{"compound": "V5Si3 contact on H-terminated diamond(111)", "method": "ML-r²SCAN with HSE06 band edges", "remark": "this method failed a lab check", "φBn [eV]": 4.80}
{"compound": "NbNi3 on α-Ga2O3(0001)", "method": "ML-r²SCAN with HSE06 band edges", "remark": "this method failed a lab check", "φBn [eV]": 0.72}
{"compound": "HfSi2 contact on F-terminated diamond(110)", "method": "ML-r²SCAN with HSE06 band edges", "remark": "this method failed a lab check", "φBn [eV]": 0.52}
{"compound": "PdCu3 contact on ZnTe(110)", "method": "ML-r²SCAN with HSE06 band edges", "remark": "this method failed a lab check", "φBn [eV]": 1.12}
{"compound": "ZrZn contact on α-Ga2O3(0001)", "method": "ML-r²SCAN with HSE06 band edges", "remark": "this method failed a lab check", "φBn [eV]": 0.05}
{"compound": "V3Rh contact on Ga2AsP(001)", "method": "ML-r²SCAN with HSE06 band edges", "remark": "this method failed a lab check", "φBn [eV]": 1.07}
{"compound": "Ni3Sn4 on F-terminated diamond(111)", "method": "ML-r²SCAN with HSE06 band edges", "remark": "this method failed a lab check", "φBn [eV]": 0.88}
{"compound": "BeAu on c-BN(110)", "method": "ML-r²SCAN with HSE06 band edges", "remark": "this method failed a lab check", "φBn [eV]": 2.68}
{"compound": "ZrZn2 contact on Si(100), with segregated Y", "method": "ML-r²SCAN with HSE06 band edges", "remark": "this method failed a lab check", "φBn [eV]": 0.21}
{"compound": "Ta3Sn contact on Ge(111)", "method": "ML-r²SCAN with HSE06 band edges", "remark": "this method failed a lab check", "φBn [eV]": 0.56}
{"compound": "LuSi on CdSe(000-1)", "method": "ML-r²SCAN with HSE06 band edges", "remark": "this method failed a lab check", "φBn [eV]": -0.12}
{"compound": "Au2Ga contact on AlGaN2(10-10)", "method": "ML-r²SCAN with HSE06 band edges", "remark": "this method failed a lab check", "φBn [eV]": 1.83}